Estimates from a network trained on simulations

Task: estimate the ML model of a learned potential result for amorphous Si46Ta29Al17Sr8 oxide.
Answer: mass per unit volume 3.99 g cm⁻³

Q: What does an ML model of a learned potential give for amorphous Ge10Si6As29Te16Se39?
A: The mass per unit volume is 4.31 g cm⁻³.

Task: estimate the ML model of a learned potential result for amorphous Si0.52Y0.48O1.461N0.199.
Answer: mass per unit volume 3.90 g cm⁻³

Q: What does an ML model of a learned potential give for amorphous (GeO2)0.8(TiO2)0.2?
A: The mass per unit volume is 3.30 g cm⁻³.

Task: estimate the ML model of a learned potential result for amorphous Ga2O3.
Answer: mass per unit volume 4.27 g cm⁻³

Task: estimate the ML model of a learned potential result for amorphous Al0.43Si0.43La0.14O1.47N0.163.
Answer: mass per unit volume 3.27 g cm⁻³

Q: What does an ML model of a learned potential give for amorphous Si11Ga15Te63As11?
A: The mass per unit volume is 4.95 g cm⁻³.

Q: What does an ML model of a learned potential give for amorphous Y0.46Ge0.44Al0.1O1.188N0.355?
A: The mass per unit volume is 4.57 g cm⁻³.

Task: estimate the ML model of a learned potential result for amorphous Si92Sr8 oxynitride with 36% N.
Answer: mass per unit volume 2.76 g cm⁻³

Task: estimate the ML model of a learned potential result for amorphous Si0.73Y0.27O1.178N0.458.
Answer: mass per unit volume 3.34 g cm⁻³

Task: estimate the ML model of a learned potential result for amorphous Al69Si25Mg6 oxide.
Answer: mass per unit volume 2.73 g cm⁻³

Task: estimate the ML model of a learned potential result for amorphous (Ta2O5)0.235(SiO2)0.457(TiO2)0.309.
Answer: mass per unit volume 4.41 g cm⁻³

Q: What does an ML model of a learned potential give for amorphous Ge12As40Se48?
A: The mass per unit volume is 4.23 g cm⁻³.

Q: What does an ML model of a learned potential give for amorphous Ga8Si15Sb19Se58?
A: The mass per unit volume is 4.28 g cm⁻³.

Task: estimate the ML model of a learned potential result for amorphous Ta6Ge6As6S82.
Answer: mass per unit volume 2.53 g cm⁻³

Q: What does an ML model of a learned potential give for amorphous Ge22Te78?
A: The mass per unit volume is 5.37 g cm⁻³.

Task: estimate the ML model of a learned potential result for amorphous Si0.92Ta0.08O1.694N0.231.
Answer: mass per unit volume 2.77 g cm⁻³

Task: estimate the ML model of a learned potential result for amorphous Si49Y27Sc24 oxide.
Answer: mass per unit volume 3.47 g cm⁻³

Q: What does an ML model of a learned potential give for amorphous Ge5Si10As53Se8S24?
A: The mass per unit volume is 3.56 g cm⁻³.

Q: What does an ML model of a learned potential give for amorphous Ga33Si18As17Se32?
A: The mass per unit volume is 4.36 g cm⁻³.

Task: estimate the ML model of a learned potential result for amorphous Si58Sr42 oxynitride with 34% N.
Answer: mass per unit volume 3.56 g cm⁻³

Q: What does an ML model of a learned potential give for amorphous (SiO2)0.611(Ta2O5)0.215(La2O3)0.174?
A: The mass per unit volume is 5.05 g cm⁻³.

Task: estimate the ML model of a learned potential result for amorphous Ge49Se13S38.
Answer: mass per unit volume 3.82 g cm⁻³

Q: What does an ML model of a learned potential give for amorphous Ta0.48Si0.31Ti0.21O1.389N0.567?
A: The mass per unit volume is 5.43 g cm⁻³.